Properties predicted by machine learning for possibly hypothetical materials (not calculations)

Within ML-r2SCAN+rVV10, ordered CaSe$_{0.2}$S$_{0.8}$ (#12) is found to have a vibrational free energy (100 K) of 33.2 meV/atom.
Cu$_2$ZnO$_4$ (#84) (T = 300 K) was studied in ML-r2SCAN+U, where its lattice thermal diffusivity equals 4.3 mm²/s.